# Learned estimates of DFT results for possibly hypothetical materials

ML-r²SCAN+U+rVV10 and HSE06 run on CdCl2 [R-3m] finished: highest longitudinal-optic (LO) polar mode frequency = 253 1/cm
ML-r²SCAN+rVV10 and r²SCAN run on Sc4Se3S3 [Pmc21] finished: highest longitudinal-optic (LO) polar mode frequency = 379 1/cm
ML-r²SCAN+rVV10 and r²SCAN run on CLi3Cl3Te [P2_1/c] finished: highest longitudinal-optic (LO) polar mode frequency = 1367 1/cm
ML-r²SCAN+rVV10 and r²SCAN run on HgTlAlTeSe3 [P1] finished: highest longitudinal-optic (LO) polar mode frequency = 378 1/cm
ML-r2SCAN run on Ba7Ge4Te5 [P-1] finished: highest longitudinal-optic (LO) polar mode frequency = 205 1/cm
ML-r²SCAN and r²SCAN+rVV10 run on BaSr2As2 [P-3m1] finished: highest longitudinal-optic (LO) polar mode frequency = 191 1/cm
ML-r2SCAN run on SrIrO4 [Pbcn] finished: highest longitudinal-optic (LO) polar mode frequency = 767 1/cm
ML-r²SCAN+U and HSE06 run on La2GaVO6 [P2_1/c] finished: highest longitudinal-optic (LO) polar mode frequency = 681 1/cm
ML-r²SCAN+rVV10 and r²SCAN run on MnGe2F6 [C2/m] finished: highest longitudinal-optic (LO) polar mode frequency = 567 1/cm
ML-r²SCAN+U and HSE06 run on K2LiCuF6 [I4/mmm] finished: highest longitudinal-optic (LO) polar mode frequency = 612 1/cm
ML-r2SCAN run on Na4LaInSi2O9 [P1] finished: highest longitudinal-optic (LO) polar mode frequency = 1026 1/cm
ML-r²SCAN+rVV10 and r²SCAN run on Cs2TeBr6 [Fm-3m] finished: highest longitudinal-optic (LO) polar mode frequency = 214 1/cm
ML-r2SCAN run on Ca4V2O9 [P-3c1] finished: highest longitudinal-optic (LO) polar mode frequency = 765 1/cm
ML-r²SCAN and r²SCAN+rVV10 run on KSr2AuS5 [P1] finished: highest longitudinal-optic (LO) polar mode frequency = 412 1/cm
ML-r²SCAN+U and HSE06 run on Na3Ti2Co3Cl15 [Amm2] finished: highest longitudinal-optic (LO) polar mode frequency = 365 1/cm
ML-r²SCAN and HSE06 run on Ba7TeRu7Se9O48 [P-1] finished: highest longitudinal-optic (LO) polar mode frequency = 887 1/cm
ML-r2SCAN run on Ag2Zn3F8 [C2/m] finished: highest longitudinal-optic (LO) polar mode frequency = 457 1/cm
ML-r²SCAN+U and HSE06 run on Mn(BF4)F [C2/c] finished: highest longitudinal-optic (LO) polar mode frequency = 1170 1/cm
ML-r²SCAN+rVV10 and r²SCAN run on YTeCl [P6_3mc] finished: highest longitudinal-optic (LO) polar mode frequency = 263 1/cm
ML-r2SCAN run on Ba2La4Tl3B3O14 [P-3m1] finished: highest longitudinal-optic (LO) polar mode frequency = 1282 1/cm
ML-r2SCAN run on SrSiP2C [Pnma] finished: highest longitudinal-optic (LO) polar mode frequency = 1092 1/cm
ML-r2SCAN run on Ag2HgSiO4 [Pmn21] finished: highest longitudinal-optic (LO) polar mode frequency = 955 1/cm
ML-r²SCAN+U and HSE06 run on Sr2HoWO6 [P2_1/c] finished: highest longitudinal-optic (LO) polar mode frequency = 745 1/cm
ML-r2SCAN run on AgAuCl6 [P312] finished: highest longitudinal-optic (LO) polar mode frequency = 355 1/cm
ML-r²SCAN+rVV10 and r²SCAN run on K2Se [R-3m] finished: highest longitudinal-optic (LO) polar mode frequency = 175 1/cm
ML-r2SCAN run on Ba3SrMg2W2O12 [P1] finished: highest longitudinal-optic (LO) polar mode frequency = 794 1/cm
ML-r²SCAN+U and PBEsol+U run on Ag24TaP7Se32 [Cm] finished: highest longitudinal-optic (LO) polar mode frequency = 420 1/cm
ML-r²SCAN+rVV10 and r²SCAN run on RbYSe2 [R-3m] finished: highest longitudinal-optic (LO) polar mode frequency = 226 1/cm
ML-r²SCAN+U and HSE06 run on Ru2PtB4O10 [P2_1/c] finished: highest longitudinal-optic (LO) polar mode frequency = 1248 1/cm
ML-r2SCAN run on Be2ScGaO5 [Imma] finished: highest longitudinal-optic (LO) polar mode frequency = 992 1/cm
ML-r²SCAN and HSE06 run on Sr2Mn2OTe2F2 [P-1] finished: highest longitudinal-optic (LO) polar mode frequency = 517 1/cm
ML-r2SCAN run on BaBeO2 [P3_121] finished: highest longitudinal-optic (LO) polar mode frequency = 904 1/cm